Surrogate-model predictions

Within ML-HSE06, the nearest-neighbour pair of the Na_i defect and an interstitial Cr atom in 4H-SiC is found to have a binding energy of the complex formed via Cr_i(+2) + Na_i(+1) → Cr_i–Na_i(+3) of -0.61 eV. Within estimated HSE06, interstitial Cu as a nearest neighbour of the F_O substitutional defect in monoclinic HfO2 (P21/c) is found to have a binding energy of the complex formed via F_O(+1) + Cu_i(+2) → F_O–Cu_i(+3) of -0.42 eV.